{"formula": "Hg7O3Br2", "sg": "Pbcm, No. 57", "xc": "ML-r²SCAN", "formation enthalpy [eV/atom]": -0.40}
{"formula": "mercury selenide", "sg": "P3_221, No. 154", "case": "point defect P_Se", "xc": "an ML model of the study of a defect (r2SCAN+rVV10, against HSE06's band edges)", "remark": "further charges may be stable", "defect formation energy at mid-gap under the most favorable growth conditions [eV]": 0.67}
{"formula": "Ba3Ag gate electrode on a-ZrO2", "xc": "ML-r²SCAN", "remark": "a learned potential made the glass; this method failed a lab check", "gate electrode EWF [eV]": 3.54}
{"formula": "Cs3SbSe3", "sg": "P2_13, No. 198", "case": "(201) facet", "xc": "ML-r2SCAN+rVV10", "surface energy [J/m²]": 0.28}
{"formula": "Ca2Sb(CO3)2F3", "sg": "Pbcn", "case": "at 300 K", "xc": "ML-r²SCAN", "k_L (no isotope scattering) [W/(m·K)]": 1.08}
{"formula": "PdAg2Au8", "sg": "C2/m", "case": "Au migration by the interstitial mechanism, path: the easiest", "xc": "ML-r2SCAN on a learned potential's paths", "E_mig [eV]": 0.26}
{"formula": "bilayer of InS", "xc": "ML-r2SCAN+rVV10", "remark": "this method failed a lab check", "energy per unit area required to separate the layers [J/m²]": 0.244}
{"formula": "BaCd2GeTe4", "sg": "P2_12_12_1, No. 19", "case": "T = 300 K", "xc": "ML-r2SCAN+rVV10", "k_L (no isotope scattering) [W/(m·K)]": 0.43}